Ti5Ge4 (Pnma), (010) surface
functional: an ML model of the study of adsorption in HSE06 (starting from r2SCAN's structures)
HSE06 ΔE_ads(S): -2.69 eV

Au₂Ni₂Sn (R3̄m)
functional: ML-HSE06
estimated bandgap: 0.00 eV

Lu₂WO₆ (001) [P2/c] on CuInSe₂ (110) [I4̄2d]
functional: ML-r2SCAN+rVV10 with HSE06 band edges
valence band offset of Lu₂WO₆ with respect to CuInSe₂: -3.01 eV

CrLu₇Gd₈O₂₄ (P1̄)
functional: ML-HSE06
high-frequency dielectric constant: 4.03

AuRh₂Sc₂Ba₂ (I4/mmm)
functional: ML-r2SCAN
E_form: -0.66 eV atom⁻¹

crystalline FeN on a-Al₂O₃
functional: ML-r2SCAN
remark: a learned potential made the glass; this method failed a lab check
effective metal work function: 4.28 eV

1L-InSe in contact with Cr (110)
functional: ML-r2SCAN+rVV10
unrelaxed work of separation W_sep: 4.02 J/m^2

a-HfAlON (32.4 at.% Hf, 3.2 at.% Al, 54.1 at.% O and 10.3 at.% N)
functional: ML-r2SCAN with HSE06's shift
remark: a learned potential made the glass; this method failed a lab check
estimated Tauc gap energy ET: 4.13 eV

HgMgGe₂N₄ (P2₁)
functional: ML-r2SCAN
remark: without LO-TO splitting
top zone-centre optical mode: 795 cm⁻¹

Ta₃Ca₂Ge₄ (P4₁2₁2)
functional: ML-r2SCAN
estimated bandgap: 0.00 eV

FePd6As (P4/mmm)
functional: ML-r2SCAN
estimated bandgap: 0.00 eV

amorphous Ge51Sb20Ca29
functional: ML-r2SCAN+rVV10
remark: a learned potential made the glass
Young modulus: 48.6 GPa

Zn₅Al₃Sr₂(1 1 0) slab (Ibam)
functional: ML-r2SCAN
electron work function: 3.53 eV

Hg₂TlKF₈ (Cc)
functional: ML-r2SCAN
E_form: -1.99 eV atom⁻¹

amorphous S₀.₆₇Te₀.₂₁Sb₀.₁₂
functional: ML-r2SCAN+D3
remark: a learned potential made the glass
energy of formation: 0.03 eV atom⁻¹

AgPd₂RhBa₆(101̄4) slab (R3)
functional: ML-r2SCAN
surface energy σ: 0.42 J/m^2